Estimates, from a fitted model

# ML-estimated Young's modulus [GPa]; ML-estimated energy of formation [eV/atom]
Zr4HfC4N 420, -1.28
Fe₂Si₂O₇ 170, -2.46
AlSiMo 300, -0.44
TiZrMoC₃ [#225] 450, -0.74
MnSn₀.₁₆₆₇Zn₀.₁₆₆₇C₀.₃₀₆₇N₀.₀₂₆₇ 180, -0.14
NaB₃ 150, -0.15
TaB0.2475C0.7425 [Fm-3m] 490, -0.75
Li₄Mn₃Si₄ 130, -0.30
Ag₂S₀.₉₅O₀.₀₅ 32, -0.11
Fe₃C₂ 250, 0.06
Y0.51Co0.49 90, -0.17
TiMoGaC 280, -0.56
Al₀.₇₉₀₅Au₀.₁₃₉₅B₂ 290, -0.16
Ti₀.₅₅Ta₀.₄₄V₀.₀₀₈Nb₀.₀₀₂C [#225] 518, -0.91
S0.97Se0.03 16, -0.02
LuN₆Ti₄ 380, -1.75
Eu₂SrO₄ 140, -3.34
Be₄SO₇ 150, -2.61
Ti₂Sb₂C₃N [#225] 110, -0.26
TiO₁.₇S₀.₃ 170, -2.99
Nd₂Ge₂O₇ (neodymium pyrogermanate) 150, -2.90
Ti3Si0.36Ge0.64C2 320, -0.90
Pt5.25Co0.75 220, -0.04
NbCrRh 210, -0.23